Rough figures, taken from calculations and perturbed at random.

The approximate LDA (VASP, on a learned potential's structure, mesh ang: 32) result for the GB segregation energy E_seg per defect of the C-doped Mo Σ5(310) GB (tight-site substitution) is -2.6 eV.
As for a (10-15) grain boundary in Ru with S in hole 2, the GB segregation energy E_seg per defect with approximate r2SCAN meta-GGA comes out at -2.06 eV.
The approximate r2SCAN (VASP, on a learned potential's structure, cutoff ev: 450, mesh ang: 32, semicore: True) functional places the GB segregation energy E_seg per defect for a (112̄3) grain boundary in ruthenium with sulfur occupying interstitial position 2 at -2.1 eV.
Approximate r2SCAN meta-GGA predicts the GB segregation energy E_seg per defect for the C-doped Cu Σ3(110) twist GB (interstitial site 2) to be about -0.7 eV.
Estimated GB segregation energy E_seg per defect for a Σ7(123) iridium grain boundary with sulfur segregated to both interstitial site 1 and interstitial site 2 (approximate r2SCAN meta-GGA): -2.15 eV.
For the GB segregation energy E_seg per defect for a Σ13(134) grain boundary in Mo with O in hole 1, the approximate r2SCAN (VASP, on a learned potential's structure, cutoff ev: 450, grain ang: 14, mesh ang: 32, relaxed ang: 10, semicore: True) value is -2.37 eV.
We report the approximate r2SCAN meta-GGA GB segregation energy E_seg per defect for the Ru (202̄3) GB with S (site 1) and O (site 2) interstitials and O substituting for Ru at the tight site as about -1.46 eV.
For a 2-fold supercell of the molybdenum Σ3(112) grain boundary containing interstitial carbon at position 1, the approximate r2SCAN (VASP, on a learned potential's structure, cutoff ev: 450, mesh ang: 32, semicore: True) GB segregation energy E_seg per defect is -1.84 eV.
Density functional theory with approximate r2SCAN (Ansatz, on a learned potential's structure, grain ang: 14, mesh ang: 32) puts the GB segregation energy E_seg per defect for a Σ13(320) grain boundary in Mo with vacancies at both the loose site and the tight site at about -1.92 eV.
Note that the approximate r2SCAN meta-GGA GB segregation energy E_seg per defect for a Σ5(310) grain boundary in Mo with S in hole 1, in a 2-fold cell is -3.01 eV.
